Output of a DFT surrogate for materials that may not exist (not simulated directly)

ML-HSE06 hybrid DFT predicts that the (10-1) TlGaF6 surface (No. 12) (from the bulk band edges) has an IP of 11.72 eV. ML-DD-RSH-CAM with spin-orbit coupling predicts that CuAl2Sn2P5 (No. 5) has a predicted bandgap energy of 1.48 eV.